Neural-network predictions for materials that may not exist.

We ran ML-r2SCAN shifted to the HSE06 gap on triclinic Rb2Sc4O7 (rubidium scandium oxide) in #2 and found that its maximum theoretical PV efficiency for a 0.5-micrometer-thick absorber (direct absorption only) is 0.0 %. We ran ML-r2SCAN+rVV10 shifted to the HSE06 gap on triclinic C10H16F2O7 in #1 and found that its maximum theoretical PV efficiency for a 0.5-micrometer-thick absorber (direct absorption only) is 0.0 %. When tetragonal CdTbLi4KTe5 in #119 is calculated with ML-r2SCAN shifted to the HSE06 gap, the maximum theoretical PV efficiency for a 0.5-micrometer-thick absorber (direct absorption only) is 8.0 %. When TaSnSO2F in C2/m is calculated with ML-r2SCAN+rVV10 shifted to the HSE06 gap, the maximum theoretical PV efficiency for a 0.5-micrometer-thick absorber (direct absorption only) is 7.1 %. We ran ML-r2SCAN shifted to the HSE06 gap on orthorhombic LiLaTi2N4 (lithium lanthanum titanium nitride) in #63 and found that its maximum theoretical PV efficiency for a 0.5-micrometer-thick absorber (direct absorption only) is 13.1 %. We ran ML-r2SCAN shifted to the HSE06 gap with spin–orbit coupling on Pb3S6O6N8 in P-3 and found that its maximum theoretical PV efficiency for a 0.5-micrometer-thick absorber (direct absorption only) is 1.3 %. When monoclinic Ir3NbSr4Ba3O15 in #7 is calculated with ML-r2SCAN shifted to the HSE06 gap, the maximum theoretical PV efficiency for a 0.5-micrometer-thick absorber (direct absorption only) is 27.5 %. When orthorhombic SnSb2O6 in #33 is calculated with ML-r2SCAN+rVV10 shifted to the HSE06 gap, the maximum theoretical PV efficiency for a 0.5-micrometer-thick absorber (direct absorption only) is 3.4 %. We ran ML-r2SCAN+rVV10 shifted to the HSE06 gap on CsFeSe2 in C2/m and found that its maximum theoretical PV efficiency for a 0.5-micrometer-thick absorber (direct absorption only) is 12.5 %. When orthorhombic MoF6 is calculated with ML-r2SCAN+rVV10 shifted to the HSE06 gap, the maximum theoretical PV efficiency for a 0.5-micrometer-thick absorber (direct absorption only) is 0.0 %. We ran ML-r2SCAN+rVV10 shifted to the HSE06 gap on orthorhombic Na2SnS2 (sodium tin sulfide) in #60 and found that its maximum theoretical PV efficiency for a 0.5-micrometer-thick absorber (direct absorption only) is 8.3 %. When monoclinic Lu2VO5 (lutetium vanadium oxide) in #12 is calculated with ML-r2SCAN+U shifted to the HSE06 gap, the maximum theoretical PV efficiency for a 0.5-micrometer-thick absorber (direct absorption only) is 3.8 %. We ran ML-r2SCAN+U+rVV10 shifted to the HSE06 gap on tetragonal HgCo2CdBr2Cl6 in #81 and found that its maximum theoretical PV efficiency for a 0.5-micrometer-thick absorber (direct absorption only) is 0.7 %. When triclinic Re2O4I5 in #1 is calculated with ML-r2SCAN+rVV10 shifted to the HSE06 gap, the maximum theoretical PV efficiency for a 0.5-micrometer-thick absorber (direct absorption only) is 24.8 %. We ran ML-r2SCAN shifted to the HSE06 gap on rhombohedral Rb2GeTeF6 in #146 and found that its maximum theoretical PV efficiency for a 0.5-micrometer-thick absorber (direct absorption only) is 0.1 %. When tetragonal Li2BaTeSe in #123 is calculated with ML-r2SCAN+rVV10 shifted to the HSE06 gap, the maximum theoretical PV efficiency for a 0.5-micrometer-thick absorber (direct absorption only) is 6.8 %. We ran ML-r2SCAN+rVV10 shifted to the HSE06 gap on CsTlCdBr6 in P312 and found that its maximum theoretical PV efficiency for a 0.5-micrometer-thick absorber (direct absorption only) is 5.4 %. When Ta2V3WSe6O24 in P42/mnm is calculated with ML-r2SCAN+U shifted to the HSE06 gap, the maximum theoretical PV efficiency for a 0.5-micrometer-thick absorber (direct absorption only) is 8.5 %. When rhombohedral Li3Cr2I9 (lithium chromium iodide) in #167 is calculated with ML-r2SCAN+U+rVV10 shifted to the HSE06 gap, the maximum theoretical PV efficiency for a 0.5-micrometer-thick absorber (direct absorption only) is 21.5 %. When monoclinic Si3O8Se in #12 is calculated with ML-r2SCAN shifted to the HSE06 gap, the maximum theoretical PV efficiency for a 0.5-micrometer-thick absorber (direct absorption only) is 0.0 %. When Na2CeBr6 in R-3 is calculated with ML-r2SCAN+rVV10 shifted to the HSE06 gap, the maximum theoretical PV efficiency for a 0.5-micrometer-thick absorber (direct absorption only) is 5.5 %. We ran ML-r2SCAN+rVV10 shifted to the HSE06 gap on trigonal Rb2NaRhCl6 (rubidium sodium rhodium chloride) in #164 and found that its maximum theoretical PV efficiency for a 0.5-micrometer-thick absorber (direct absorption only) is 0.7 %. We ran ML-r2SCAN+rVV10 shifted to the HSE06 gap on orthorhombic CuYBaSeS2 in #63 and found that its maximum theoretical PV efficiency for a 0.5-micrometer-thick absorber (direct absorption only) is 7.1 %. When triclinic TlCeGeOSe2 in #2 is calculated with ML-r2SCAN+rVV10 shifted to the HSE06 gap, the maximum theoretical PV efficiency for a 0.5-micrometer-thick absorber (direct absorption only) is 18.7 %.